AuGeAs (C2), N on As's site
functional: ML-DD-RSH-CAM
remark: further charges may be stable
(0/+) CTL above the VBM: 0.0 eV